MnGe2O5 in Cmcm, #63, gallium atom occupying a germanium lattice site by ML-r²SCAN with HSE06 band edges (remark: further charges may be stable) → charge-state transition level (+1/0) referenced to the VBM 0.39 eV
amorphous Al52Pt48 oxide by ML-r²SCAN+rVV10 (remark: a learned potential made the glass) → ΔEf -2.25 eV per atom
Ca2LaAgF8 in P4/mmm, #123 by ML-r2SCAN → electronic dielectric permittivity εel (r2SCAN meta-GGA) 2.41
BaMgS2 in Pnma, #62 by ML-HSE06 → estimated Eg 3.13 eV